Estimates for ideal, clean interfaces

| Compound | Theory | Remark | Ideal work of separation [J/m^2] |
|---|---|---|---|
| I4/mmm Ba2ZrS4(001) on Pmc21 ScAlN2(010) [wurtzite (10-10)] | ML-r²SCAN+rVV10 | - | 1.6 |
| monoclinic MoO2(010) on PdCoO2(01-15) | ML-r²SCAN+rVV10 | - | 1.6 |
| Pnma IrSi(010) on Fm-3m Co2FeAl(110) | ML-r²SCAN+rVV10 | - | 3.9 |
| PrPt2(111) on ScPd3(111) | ML-r²SCAN+rVV10 | - | 3.2 |
| SrSe(100) on ThSe2(100) | ML-r²SCAN+rVV10 | - | 0.3 |
| tetragonal MoO2(100) on Pd2Si(11-21) | ML-r²SCAN+rVV10 | - | 1.5 |
| Pm-3m FeCo(110) on I4/mmm Sr3Ti2O7(001) | ML-r²SCAN+rVV10 | this method failed a lab check: work of separation | 0.9 |
| Y4C5(100) on TiIr3(100) | ML-r²SCAN+rVV10 | - | 2.9 |
| Pnnm CrB4(001) on P-3m1 MgI2(0001) | ML-r²SCAN+rVV10 | this method failed a lab check: work of separation | 0.4 |
| TaSb2(10-1) on ZrRh3(111) | ML-r²SCAN+rVV10 | - | 2.6 |
| LiC(112) on As2Se3(010) | ML-r²SCAN+rVV10 | - | 0.3 |
| Ti2N(110) on Al5C3N(0001) | ML-r²SCAN+rVV10 | this method failed a lab check: work of separation | 2.6 |